Machine-learning estimates, not calculations

{"formula": "monoclinic HfO2", "case": "nearest-neighbor Be_i–Sn_Hf pair", "xc": "ML-estimated hybrid DFT (HSE06)", "remark": "shallow levels aren't counted", "(2+/0) thermodynamic transition level below the conduction band edge [eV]": 1.88}